Machine-learning estimates, not calculations

o-hafnium oxide in No. 29, P–Mg complex (P_Hf–Mg_Hf) | surrogate HSE06 | binding energy (positive if they attract) (Mg_Hf(-2) + P_Hf(-1) → Mg_Hf–P_Hf(-3)): 0.12 eV